Within ML-r2SCAN meta-GGA, InNbZnAl [P4mm] is found to have a density of states at the Fermi energy including spin-orbit interaction of 0.44 per eV per atom.

CaMn4Al3In2Au4 [P4mm] was studied in ML-r2SCAN meta-GGA, where its density of states at the Fermi energy including spin-orbit interaction equals 0.42 per eV per atom.

Ba12Co4Ag2Ir5Pt6 [P4mm] was studied in ML-r2SCAN meta-GGA, where its density of states at the Fermi energy including spin-orbit interaction equals 0.36 per eV per atom.

Ba2Ag3LiBi4 [P-4m2] was studied in ML-r²SCAN+rVV10, where its density of states at the Fermi energy including spin-orbit interaction equals 0.24 per eV per atom.

LaIr6Al12 [R-3m] was studied in ML-r2SCAN meta-GGA, where its density of states at the Fermi energy including spin-orbit interaction equals 0.29 per eV per atom.

ErIr3Ge2 [P6/mmm] was studied in ML-r2SCAN meta-GGA, where its density of states at the Fermi energy including spin-orbit interaction equals 0.28 per eV per atom.

Within ML-r2SCAN meta-GGA, Ba6Ag5Au [Cmmm] is found to have a density of states at the Fermi energy including spin-orbit interaction of 0.9 per eV per atom.

Within ML-r²SCAN+U, Ni4Mn3SbTe12 [Pm] is found to have a density of states at the Fermi energy including spin-orbit interaction of 0.45 per eV per atom.

RhPdNi6 [P4/mmm] was studied in ML-r2SCAN meta-GGA, where its density of states at the Fermi energy including spin-orbit interaction equals 1.1 per eV per atom.

Sn8Te7S [R3m] was studied in ML-r²SCAN+rVV10, where its density of states at the Fermi energy including spin-orbit interaction equals 0.012 per eV per atom.

Mg6VFeNi6Au2 [P4/mmm] was studied in ML-r2SCAN meta-GGA, where its density of states at the Fermi energy including spin-orbit interaction equals 0.49 per eV per atom.

Within ML-r2SCAN meta-GGA, La2Mg9Ga41Sn4 [R-3m] is found to have a density of states at the Fermi energy including spin-orbit interaction of 0.37 per eV per atom.

Within ML-r2SCAN meta-GGA, Ta2Ir3Al [P4/mmm] is found to have a density of states at the Fermi energy including spin-orbit interaction of 0.50 per eV per atom.

N2Ni5Pd [Immm] was studied in ML-r2SCAN meta-GGA, where its density of states at the Fermi energy including spin-orbit interaction equals 0.8 per eV per atom.

Nd2Zn6Ge3 [P-62m] was studied in ML-r2SCAN meta-GGA, where its density of states at the Fermi energy including spin-orbit interaction equals 0.12 per eV per atom.

Ca2MgZn9 [R-3m] was studied in ML-r2SCAN meta-GGA, where its density of states at the Fermi energy including spin-orbit interaction equals 0.35 per eV per atom.

Within ML-r2SCAN meta-GGA, Al4IrRh2 [R-3m] is found to have a density of states at the Fermi energy including spin-orbit interaction of 0.34 per eV per atom.

Mg2Ag4Zn [Immm] was studied in ML-r2SCAN meta-GGA, where its density of states at the Fermi energy including spin-orbit interaction equals 0.29 per eV per atom.

Sc4MgRhIr2 [R-3m] was studied in ML-r2SCAN meta-GGA, where its density of states at the Fermi energy including spin-orbit interaction equals 0.34 per eV per atom.

Pt2Li6Ir [C2/m] was studied in ML-r2SCAN meta-GGA, where its density of states at the Fermi energy including spin-orbit interaction equals 0.28 per eV per atom.

Co5Ag4Te8Pd3Se6 [P-6m2] was studied in ML-r2SCAN meta-GGA, where its density of states at the Fermi energy including spin-orbit interaction equals 0.38 per eV per atom.

Within ML-r2SCAN meta-GGA, CrCo4Ga3 [P4/mmm] is found to have a density of states at the Fermi energy including spin-orbit interaction of 0.46 per eV per atom.

Within ML-r2SCAN meta-GGA, HfZn3B2 [P6/mmm] is found to have a density of states at the Fermi energy including spin-orbit interaction of 0.19 per eV per atom.

Ta4Ru5Ni [C2/m] was studied in ML-r2SCAN meta-GGA, where its density of states at the Fermi energy including spin-orbit interaction equals 0.41 per eV per atom.